Estimates, from a fitted model

# ML-estimated highest zone-centre phonon frequency [THz]; ML-estimated melting temperature [K]; ML-estimated bulk modulus [GPa]; ML-estimated mean atomic volume [Å³]
CeF5K is 16 850 30.9 16.17
ClO4Sm3 is 17 2200 96 17.15
O7PbSi2Zn2 is 31 1400 83 13.21
Co5C3 is 21 1400 245 8.90
CsNaS2N2 is 42 550 17.2 23.3
Ba2SrWO6 is 25 2400 112 15.76
Zr3N is 16 2200 139 18.01
Ca2In2O6Sr is 20 1900 115 14.37